* C3H7KCl8O4 (P-1): ML-r²SCAN+rVV10 shifted to the HSE06 gap onset of direct absorption at 10 per μm 6.06 eV
* TiGe2F8 (C2/c): ML-r²SCAN+U shifted to the HSE06 gap onset of direct absorption at 10 per μm 4.45 eV
* Fr6TeO6 (R-3): ML-r²SCAN shifted to the HSE06 gap onset of direct absorption at 10 per μm 4.33 eV
* ThSe2 (R-3m): ML-r²SCAN+rVV10 shifted to the HSE06 gap onset of direct absorption at 10 per μm 3.24 eV
* MgGe2Se5 (P21): ML-r²SCAN+rVV10 shifted to the HSE06 gap onset of direct absorption at 10 per μm 2.91 eV
* CrLaTeO6 (P-31c): ML-r²SCAN shifted to the HSE06 gap onset of direct absorption at 10 per μm 5.27 eV
* ReTlHBr6 (C2): ML-r²SCAN+U+rVV10 shifted to the HSE06 gap onset of direct absorption at 10 per μm 2.74 eV
* Gd2FeLaO6 (R3): ML-r²SCAN+U shifted to the HSE06 gap onset of direct absorption at 10 per μm 4.47 eV